Estimates, from a fitted model

Each compound, then its ML-estimated average atomic volume [Å³ per atom]
CsCu2H2Al3Cl3O: 20.2
Sr3VN3: 19.10
Tm2Te5S13: 25.3
K2WSr4N4Cl2: 23.0
rhombohedral La4Br6CO (R3m): 28.6
Sr5AgH8BrN2: 15.87
RbTa(SiO3)3: 14.64
Na3Ti3Cr5Fe3O18: 10.50